Estimated by a model fitted to DFT

## rhombohedral CuAlO2(01-12)/Ba2CaWO6(112)
ML-predicted r2SCAN+rVV10 results
work of interfacial separation: 1.1 J/m²